## MgGe$_{2}$O$_{5}$ [Cmcm, #63]
ML-r2SCAN results
specific heat at constant volume at 298 K: 0.56 J/g·K